Read every value below as a machine-learned estimate of what the stated method would give, not as a calculation or measurement. Some random noise has been added.

What does estimated HSE06 give for the neutral-pair binding energy (positive when the pair is more stable than its separate neutral parts) of O substituting for Ge adjacent to substitutional Se on the Si site in SiGe, ordered as zinc blende (the real alloy is random)? 2.23 eV.
In the estimated HSE06 description of a dopant-vacancy complex of composition NV in Si (Fd-3m) after capturing the Mn_i defect, the trapping energy (energy released when the neutral cluster binds one more neutral interstitial) is 3.10 eV.
Estimated HSE06 | the defect in Ge (Fd-3m) made by adding an extra C atom between lattice sites to the vacancy-centred Te3V cluster | trapping energy (energy released when the neutral cluster binds one more neutral interstitial) | about 1.0 eV
Going by estimated HSE06, the binding energy (drop in energy from two distant neutral defects to one neutral pair) for a single Ru atom replacing Ge in the first coordination shell of substitutional B in germanium should be 0.2 eV.
Within estimated HSE06, the binding energy (neutral pair relative to its separate neutral parts, positive if bound) for the H interstitial and a substitutional Cd atom side by side in germanium comes to 1.54 eV.
Density functional theory with estimated HSE06 puts the binding energy (drop in energy from two distant neutral defects to one neutral pair) for Ge with one Cd atom in place of a host Ge atom sitting right next to H on a host lattice site at about 1.0 eV.
The binding energy (energy released when two neutral defects form a neutral pair) for an extra Pd atom between lattice sites with the W_i defect as its nearest neighbour in Si (Fd-3m), according to estimated HSE06, is about 0.68 eV.
System: one C atom in an interstitial position as a nearest neighbour of interstitial Li in germanium; functional: estimated HSE06; pair binding strength (energy by which the neutral pair lies below its separate neutral constituents): about 1.10 eV.
The estimated HSE06 functional places the pair binding energy (energy of the isolated neutral defects minus that of the neutral pair) for a complex of an extra Ag atom between lattice sites and a single O interstitial at nearest-neighbour separation in Ge (Fd-3m) at 0.55 eV.
For a complex of one vacancy and two Ge and two Bi on adjoining lattice sites in silicon, the full dissociation energy (cost of separating the cluster into a vacancy and individual dopants, all neutral) expected from estimated HSE06 is 4.99 eV.
In the case of the N-on-Si substitution next to a single vanadium interstitial in SiGe, the defect-pair binding energy (all species neutral, positive for attraction) from estimated HSE06 is 3.0 eV.
The estimated HSE06 value of the stepwise interstitial binding energy for an extra Na atom between lattice sites bound to a vacant site bordered by four Al in substitutional positions in germanium (remark: all defects neutral) is 0.7 eV.
